Values estimated by a neural network for real and hypothetical materials

crystal  space group  system  functional  energy to exchange two nearby atoms [eV]
ordered K$_{0.5}$Li$_{0.5}$PO$_{3}$  No. 14  pair of Li_K and K_Li antisite defects, charge: 0  ML-DFT (r2SCAN)  1.15
Ca(OH)$_{2}$  No. 164  pair of H_O and O_H antisite defects, charge: 0  ML-r²SCAN+rVV10  4.62
LaHf$_{6}$N$_{9}$  No. 63  pair of Hf_N and N_Hf antisite defects, charge: 0  ML-DFT (r2SCAN)  9.45
LiLaF$_{4}$  No. 88  pair of Li_F and F_Li antisite defects, charge: 0  ML-r²SCAN+rVV10  2.98
SrLaPt$_{2}$As$_{2}$  No. 164  pair of As_Pt and Pt_As antisite defects, charge: 0  ML-DFT (r2SCAN)  1.58
Ba2SrCa3  Cmmm  Sr and Ca on each other's sites, charge: 0  ML-DFT (r2SCAN)  -0.17
SrSi$_{2}$B$_{2}$O$_{8}$  No. 2  pair of Si_B and B_Si antisite defects, charge: 0  ML-DFT (r2SCAN)  1.60
SnCuLu₃Se₇  P6₃  interchange of one Sn atom and one Lu atom, charge: 0  ML-DFT (r2SCAN)  1.24
ZnTa$_{2}$O$_{4}$  No. 227  pair of Ta_Zn and Zn_Ta antisite defects, charge: 0  ML-r²SCAN+U  2.76
Pt5Au  P4/mmm  Pt and Au on each other's sites, charge: 0  ML-DFT (r2SCAN)  0.05
Sr(SeCN)2  C2/c  N and Se on each other's sites, charge: 0  ML-DFT (r2SCAN)  1.19
LaZn2Ga  Pnma  Ga and Zn on each other's sites, charge: 0  ML-DFT (r2SCAN)  0.18
Ca3Cr6In3As8  Pm  Ca and As on each other's sites, charge: 0  ML-DFT (r2SCAN)  2.55
Sr$_{3}$PdFe$_{10}$O$_{20}$  No. 12  pair of Fe_Pd and Pd_Fe antisite defects, charge: 0  ML-DFT (r2SCAN)  0.64
TiPtPb  No. 187  pair of Pt_Ti and Ti_Pt antisite defects, charge: 0  ML-DFT (r2SCAN)  1.94
BaMgTe$_{2}$  No. 122  pair of Ba_Mg and Mg_Ba antisite defects, charge: 0  ML-DFT (r2SCAN)  1.89
CsInSb$_{4}$  No. 43  pair of Sb_In and In_Sb antisite defects, charge: 0  ML-r²SCAN+rVV10  0.97
LaScCuO4F  Cc  Sc and Cu on each other's sites, charge: 0  ML-DFT (r2SCAN)  1.19
CsRb$_{2}$Ba$_{3}$SbP$_{2}$  No. 194  pair of P_Ba and Ba_P antisite defects, charge: 0  ML-r²SCAN+rVV10  4.08
ordered Ga$_{0.25}$Al$_{0.75}$As  No. 215  pair of Al_Ga and Ga_Al antisite defects, charge: 0  ML-DFT (r2SCAN)  -0.05
CdY2O4  Fd-3m  Cd and Y on each other's sites, charge: 0  ML-DFT (r2SCAN)  0.83
La$_{3}$Co$_{7}$Be$_{2}$  No. 166  pair of Co_Be and Be_Co antisite defects, charge: 0  ML-DFT (r2SCAN)  0.24
IrAs$_{2}$  No. 14  pair of As_Ir and Ir_As antisite defects, charge: 0  ML-DFT (r2SCAN)  5.23
L21 Ir$_{2}$MnGa  -  pair of Ga_Mn and Mn_Ga antisite defects, charge: 0  ML-DFT (r2SCAN)  0.42
Ba5Er5Ge4N3  Pm-3m  Er and Ge on each other's sites, charge: 0  ML-DFT (r2SCAN)  4.70
AlGeSe  Pnma  Ge and Al on each other's sites, charge: 0  ML-DFT (r2SCAN)  1.77
YScTiSnO$_{7}$  No. 227  pair of Y_Sn and Sn_Y antisite defects, charge: 0  ML-DFT (r2SCAN)  2.09
Y3PdIn3Sn2  P-62m  In and Sn on each other's sites, charge: 0  ML-DFT (r2SCAN)  0.36
Tl$_{2}$CeO$_{3}$  No. 12  pair of Ce_Tl and Tl_Ce antisite defects, charge: 0  ML-r²SCAN+U  1.58
PrY$_{2}$Mg$_{2}$ZnSn$_{3}$  No. 189  pair of Sn_Mg and Mg_Sn antisite defects, charge: 0  ML-DFT (r2SCAN)  1.52
ScMn$_{6}$Ga$_{6}$  No. 191  pair of Sc_Ga and Ga_Sc antisite defects, charge: 0  ML-DFT (r2SCAN)  1.49
Nb3Te4  P63/m  Nb and Te on each other's sites, charge: 0  ML-DFT (r2SCAN)  5.78